ML-r2SCAN+rVV10 gives PtInSb2 [I4/mmm] an estimated band gap of 0.00 eV.
ML-HSE06 predicts that Sb vacancy in Sb2O5 [Pmmn] (remark: further charges may be stable) has a transition level above valence band (0/-1) of 1.78 eV.
an ML model of a dielectric-dependent hybrid+SOC predicts that LaAl0.75Sc0.25O3/CaTiO3 on SrTi0.25Ge0.75O3(001) (remark: this method failed a lab check) has an electron barrier from the first layer into the second of -2.09 eV.
ML-r2SCAN+rVV10 predicts that Sr(111) in contact with YAlO₃(010) (remark: this method failed a lab check) has a work of separation of 2.34 J/m².
ML-HSE06 predicts that the (010) surface of Ba8Al2AgB6O22 [P-1] (from the bulk band edges) has an ionization potential of 5.18 eV.
ML-r2SCAN predicts that AlTiSbO₆ [#102] (calculated at 300 K) has an isotopically pure lattice thermal conductivity of 15.8 W/(m K).
ML-HSE06 predicts that RbNb₃Te₄O₁₆ [#11] has an estimated band gap of 3.75 eV.
ML-r2SCAN+rVV10 predicts that a monoclinic Li₃TaO₄(001)/cubic BeTe(110) junction (remark: this method failed a lab check) has a work of separation of 0.57 J/m².
ML-r2SCAN predicts that a-WGeSiS (atomic ratio W:Ge:Si:S = 37:21:26:16) (remark: a learned potential made the glass) has a static dielectric constant of 17.6.
ML-r2SCAN gives a-Si–Zr–B–O–N (21.1 at.% Si, 8.6 at.% Zr, 6.1 at.% B, 55.9 at.% O and 8.4 at.% N) (remark: a learned potential made the glass) a static dielectric constant of 7.04.
ML-r2SCAN predicts that Zn₁₂ThSi₅O₂₄ [#1] (calculated at 300 K) has an isotopically pure lattice thermal conductivity of 4.1 W/(m K).
ML-r2SCAN with hybrid band edges gives an a-SiO₂ gate dielectric on InSb (remark: a learned potential made the glass; this method failed a lab check) an electron barrier of 4.82 eV.
ML-r2SCAN gives the (1 0 0) surface of Ta₂MoGa [#139] a surface energy of 2.47 J/m².
ML-r2SCAN predicts that Ti₆AlSb [#38] has a plasma frequency of 1.65 eV.
ML-HSE06 gives Fe3GeO [R-3] an estimated band gap of 0.00 eV.
ML-r2SCAN with HSE06 band edges gives Sc5Pb3 on CdTe(001) (remark: this method failed a lab check) an electron barrier of 0.05 eV.
ML-r2SCAN predicts that MoRe3C2 [P-6m2] has an estimated band gap of 0.00 eV.
ML-r2SCAN gives Ca₅Pd₂Ge [#140] a bulk modulus of 41.4 GPa.
ML-r2SCAN+rVV10 predicts that Cu(111) in contact with Ti₂N(110) (remark: this method failed a lab check) has a work of separation of 3.03 J/m².
ML-r2SCAN+rVV10 with HSE06 band edges gives GaSe monolayer in contact with HfSiS (remark: this method failed a lab check) an electron barrier of 1.40 eV.
ML-r2SCAN and r2SCAN+rVV10 gives ordered Hg₀.₅Zn₀.₅Te [#31] a static permittivity of 15.1.
ML-r2SCAN predicts that a-Al₂O₃ covered by largely disordered NiTa (remark: a learned potential made the glass) has a unrelaxed work of separation of 3.26 J/m².
ML-r2SCAN+rVV10 gives a cubic CaF₂(111)/cubic La₂Hf₂O₇(110) junction (remark: this method failed a lab check) a work of separation of 0.71 J/m².
ML-r2SCAN gives Cs₄RbTl₃PbBr₁₂ [#12] an electronic permittivity of 3.47.